Neural-network predictions for possibly hypothetical materials (not calculations):

Calculations on tetragonal Tl<sub>4</sub>Fe<sub>3</sub>CuBr<sub>6</sub>Cl<sub>7</sub> [I4/mmm] with ML-r2SCAN+U+rVV10 yield a gap to the next-higher conduction band in the same spin channel of 0.0 eV.